Surrogate-model predictions for real and hypothetical materials (not simulated directly):

With ML-r²SCAN, we obtain for cubic RuS2 in Pa-3, No. 205 (temperature: 300) a mean lattice thermal conductivity with one isotope of each element at 300 K by the Boltzmann equation in r2SCAN of 35 W/(m K).

With ML-r²SCAN, we obtain for orthorhombic Dy2CO5 in Pnma, No. 62 (temperature: 300) a mean lattice thermal conductivity with one isotope of each element at 300 K by the Boltzmann equation in r2SCAN of 4.9 W/(m K).

With ML-r2SCAN+rVV10, we obtain for SrHfSnS5 in P212121 a mean lattice thermal conductivity with one isotope of each element at 300 K by the Boltzmann equation in r2SCAN of 1.16 W/(m K).

Calculations on TlWH2Cl8 in P-1 (at 300 K) with ML-r2SCAN+U yield an isotopically pure lattice thermal conductivity of 0.49 W/(m K).